Surrogate-model predictions

At the ML-r²SCAN+rVV10 level, CaYInBi2 (Pmc21) shows an optical reflectivity R at 450 nm of 50.4 %.
According to ML-DFT (r2SCAN), CaRuSi3 (C2/m) has an optical reflectivity R at 450 nm of 46.3 %.
At the ML-DFT (r2SCAN) level, WAu2Ni4 (C2/m) shows an optical reflectivity R at 450 nm of 62.9 %.
According to ML-r²SCAN+rVV10, LiAg3Sb4As6P2 (Cm) has an optical reflectivity R at 450 nm of 46.0 %.
According to ML-DFT (r2SCAN), SrLiIr (Imma) has an optical reflectivity R at 450 nm of 48.5 %.
According to ML-DFT (r2SCAN), Mg3Ti2Zn9PtPb (Immm) has an optical reflectivity R at 450 nm of 58.4 %.
At the ML-DFT (r2SCAN) level, AlZnIn2Ni2Pt2 (I-4m2) shows an optical reflectivity R at 450 nm of 47.1 %.
At the ML-DFT (r2SCAN) level, Sc4IrZn2Al (R-3m) shows an optical reflectivity R at 450 nm of 46.2 %.
According to ML-DFT (r2SCAN), LaPd9Ta3 (C2/m) has an optical reflectivity R at 450 nm of 51.0 %.
At the ML-DFT (r2SCAN) level, Zr18Nb2Al6Au3 (P-1) shows an optical reflectivity R at 450 nm of 53.8 %.
According to ML-DFT (r2SCAN), Ti4BiAs2P (P-6m2) has an optical reflectivity R at 450 nm of 47.4 %.
At the ML-DFT (r2SCAN) level, LaGaZn (Pmma) shows an optical reflectivity R at 450 nm of 47.9 %.
According to ML-DFT (r2SCAN), MgPt2Si2 (C2/c) has an optical reflectivity R at 450 nm of 46.1 %.
According to ML-DFT (r2SCAN), ordered Ir3Ge0.5Sn0.5 (P4/mmm) has an optical reflectivity R at 450 nm of 61.7 %.
At the ML-DFT (r2SCAN) level, La3GeIr8 (P-3m1) shows an optical reflectivity R at 450 nm of 57.5 %.
At the ML-DFT (r2SCAN) level, ZrPt2Ge2 (P21/m) shows an optical reflectivity R at 450 nm of 50.2 %.
According to ML-DFT (r2SCAN), HfSc4PdAu4 (P3221) has an optical reflectivity R at 450 nm of 40.7 %.
According to ML-DFT (r2SCAN), Au4Zn4Al (I4/mmm) has an optical reflectivity R at 450 nm of 73.5 %.
According to ML-DFT (r2SCAN), Zn5Pd4In (C2/m) has an optical reflectivity R at 450 nm of 46.4 %.
According to ML-DFT (r2SCAN), Sc2SnHfRh4 (Fmm2) has an optical reflectivity R at 450 nm of 40.7 %.
According to ML-DFT (r2SCAN), HfW2Pd3 (P4/mmm) has an optical reflectivity R at 450 nm of 51.4 %.
According to ML-DFT (r2SCAN), Sr2InGa2 (P4/mbm) has an optical reflectivity R at 450 nm of 52.0 %.
At the ML-DFT (r2SCAN) level, Ca4Ag2N (P2/m) shows an optical reflectivity R at 450 nm of 40.1 %.
At the ML-DFT (r2SCAN) level, TiZr2PtCu2Al3 (Amm2) shows an optical reflectivity R at 450 nm of 49.1 %.